Neural-network predictions for known or invented materials (not simulated directly)

| Formula | Symmetry | Method | Interband ε2 (3 eV) |
|---|---|---|---|
| WCrLa6 | P-6m2 | ML-r2SCAN | 12.9 |
| EuCrRuN4 | P42/mcm, No. 132 | ML-r2SCAN | 10.5 |
| Y3N3Ga8 | Immm, No. 71 | ML-r2SCAN | 17.3 |
| Zn8Sn21Pb3 | P21/m, No. 11 | ML-r2SCAN | 12.3 |
| Ti3Nb4Cu6CSe2 | Cm, No. 8 | ML-r2SCAN | 16.0 |
| Cu2PdAl | P4/mmm, No. 123 | ML-r2SCAN | 9.4 |
| V5Ru2Ir | I4/mmm, No. 139 | ML-r2SCAN | 28.3 |
| Sr6Ru5 | P3m1, No. 156 | ML-r2SCAN | 9.6 |
| Zr10InScHg4 | I422, No. 97 | ML-r2SCAN | 12.4 |
| GdSn4Pd | F-43m, No. 216 | ML-r2SCAN | 14.8 |
| Ba3LaTe4 | Cmmm | ML-r2SCAN+rVV10 | 1.49 |
| TiRuTh6 | P4/mmm | ML-r2SCAN | 13.1 |
| Y4MgZn3Ag16 | I-42m, No. 121 | ML-r2SCAN | 6.84 |
| Zr6AgAu | Pm-3, No. 200 | ML-r2SCAN | 9.9 |
| BaMg2AgSn4Pd2 | P4/nmm, No. 129 | ML-r2SCAN | 12.7 |
| CaAuAg2 | Cmcm | ML-r2SCAN | 4.16 |
| Sc8CuP3Se3 | R-3m, No. 166 | ML-r2SCAN | 8.3 |
| SrRuAl4 | Pmma, No. 51 | ML-r2SCAN | 14.1 |
| RuAg2Ga | P21/m, No. 11 | ML-r2SCAN | 12.3 |
| Sr12Ni4O19 | Pmmm | ML-r2SCAN | 1.82 |
| ScPdCr | P-62m, No. 189 | ML-r2SCAN | 12.4 |
| MgMoPd4 | C2/m | ML-r2SCAN | 18.2 |
| GST-415 | I4/m, No. 87 | ML-r2SCAN+rVV10 | 7.9 |
| Ca3LaGa2BIr2Au10 | P1 | ML-r2SCAN | 10.0 |